Machine-learning estimates, not calculations

Calculations on Pm-3m HoRh(100) on I4/mmm In(101) with ML-predicted r2SCAN+rVV10 yield a W_sep of 3.08 J/m². Calculations on a film of rhombohedral GeTe (11-20) on rhombohedral Sr2NBr (0001) with ML-predicted r2SCAN+rVV10 yield a W_sep of 0.19 J/m². Calculations on a film of cubic TiC (100) on orthorhombic Nb2C (100) with ML-predicted r2SCAN+rVV10 yield a W_sep of 3.33 J/m². Calculations on Fm-3m Pd(100) on P63/mmc PdTe(10-10) with ML-predicted r2SCAN+rVV10 yield a W_sep of 2.51 J/m². Calculations on a film of cubic Th (110) on monoclinic As2Te3 (001) with ML-predicted r2SCAN+rVV10 (remark: this method failed a lab check: work of separation) yield a W_sep of 3.37 J/m². With ML-predicted r2SCAN+rVV10, we obtain for a film of tetragonal Zr2Ni (211) on trigonal CaZn2P2 (0001) (remark: this method failed a lab check: work of separation) a W_sep of 2.81 J/m². Calculations on a film of orthorhombic Co2Si (001) on monoclinic As2Se3 (010) with ML-predicted r2SCAN+rVV10 (remark: this method failed a lab check: work of separation) yield a W_sep of 1.78 J/m². With ML-predicted r2SCAN+rVV10, we obtain for a film of rhombohedral Bi4Se3 (0001) on trigonal MgI2 (0001) (remark: this method failed a lab check: work of separation) a W_sep of 0.25 J/m². Calculations on a film of cubic V (110) on hexagonal LiNbO2 (0001) with ML-predicted r2SCAN+rVV10 (remark: this method failed a lab check: work of separation) yield a W_sep of 0.85 J/m². Calculations on the B-terminated NbB2 (0001) (aluminium diboride structure)–Ce (111) interface with ML-predicted r2SCAN+rVV10 (remark: this method has passed no lab check, and failed one on pairs that react) yield a W_sep of 4.97 J/m². With ML-predicted r2SCAN+rVV10, we obtain for a film of cubic TaC (100) on monoclinic NbTe2 (10-1) a W_sep of 0.62 J/m². Calculations on a film of cubic SrHg (100) on orthorhombic KO (111) with ML-predicted r2SCAN+rVV10 (remark: this method failed a lab check: work of separation) yield a W_sep of 0.42 J/m². Calculations on a film of tetragonal Gd2BiO2 (101) on trigonal MgBe2N2 (10-11) with ML-predicted r2SCAN+rVV10 (remark: this method failed a lab check: work of separation) yield a W_sep of 0.62 J/m². Calculations on the PbF2 (111) (fluorite structure)–CuZn (110) interface with ML-predicted r2SCAN+rVV10 (remark: this method failed a lab check: a work of adhesion's change between two substrates) yield a W_sep of 0.57 J/m². Calculations on Ce(111) on TiSi(001) (FeB structure) with ML-predicted r2SCAN+rVV10 (remark: this method has passed no lab check, and failed one on pairs that react) yield a W_sep of 2.69 J/m². With ML-predicted r2SCAN+rVV10, we obtain for a film of hexagonal GaN (11-20) on cubic Cu3VS4 (110) a W_sep of 0.92 J/m². Calculations on Im-3m Nb(100) on P312 SrGeTeO6(11-20) with ML-predicted r2SCAN+rVV10 (remark: this method failed a lab check: work of separation) yield a W_sep of 3.87 J/m². Calculations on a film of hexagonal Pd2Si (10-10) on rhombohedral PdCoO2 (0001) with ML-predicted r2SCAN+rVV10 yield a W_sep of 4.24 J/m². With ML-predicted r2SCAN+rVV10, we obtain for a film of tetragonal Mo2N (100) on monoclinic HfO2 (10-1) (remark: this method failed a lab check: work of separation) a W_sep of 1.52 J/m². With ML-predicted r2SCAN+rVV10, we obtain for I4/mmm Ca4As2O(101) on F-43m ZnTe(100) a W_sep of 0.97 J/m². Calculations on P63mc GaN(10-10) on I4/mmm Ca2ZnN2(110) with ML-predicted r2SCAN+rVV10 yield a W_sep of 1.3 J/m². Calculations on a film of orthorhombic AlGaN2 (100) [wurtzite (11-20)] on orthorhombic Rh2O3 (100) with ML-predicted r2SCAN+rVV10 yield a W_sep of 3.79 J/m². With ML-predicted r2SCAN+rVV10, we obtain for a film of orthorhombic SiS2 (010) on rhombohedral NaInS2 (10-14) a W_sep of 0.28 J/m². With ML-predicted r2SCAN+rVV10, we obtain for the NaTaO3 (001) (orthorhombic perovskite structure)–Sc (0001) interface (remark: this method failed a lab check: a work of adhesion's change between two substrates) a W_sep of 2.49 J/m². Calculations on I4/mmm NbPd3(101) on Fd-3m SrPd2(111) with ML-predicted r2SCAN+rVV10 yield a W_sep of 2.6 J/m². Calculations on a film of hexagonal Dy (0001) on rhombohedral RbYS2 (0001) with ML-predicted r2SCAN+rVV10 (remark: this method failed a lab check: work of separation) yield a W_sep of 0.65 J/m². With ML-predicted r2SCAN+rVV10, we obtain for a film of hexagonal Ti3Al (0001) on rhombohedral PdCoO2 (01-15) a W_sep of 5.03 J/m². With ML-predicted r2SCAN+rVV10, we obtain for Pnma NiGe(011) on Fm-3m Na2Se(111) (remark: this method failed a lab check: work of separation) a W_sep of 0.49 J/m². With ML-predicted r2SCAN+rVV10, we obtain for a film of tetragonal NbRu (101) on cubic LuNiSb (110) (remark: this method failed a lab check: work of separation) a W_sep of 3.25 J/m². With ML-predicted r2SCAN+rVV10, we obtain for a film of tetragonal TiAl3 (101) on trigonal Ti6O (10-10) a W_sep of 3.75 J/m². With ML-predicted r2SCAN+rVV10, we obtain for Fm-3m SnTe(110) on F-43m DyNiSb(110) a W_sep of 1.55 J/m². With ML-predicted r2SCAN+rVV10, we obtain for Fm-3m ScB12(100) on I41/a SrWO4(112) (remark: this method failed a lab check: work of separation) a W_sep of 1.06 J/m².